Machine-learning estimates for possibly hypothetical materials (not first-principles results):

Formula & Space group & Method & Estimated band gap [eV] \\
\hline
K$_{2}$BaThSe$_{4}$ & P2/m & ML-hybrid DFT (HSE06) & 2.76 \\